Predictions of a model fitted to DFT for real and hypothetical materials.

When Li4GeTeSe3 (space group Pmn21) is calculated with ML-r²SCAN+rVV10, the bulk modulus is 30 GPa.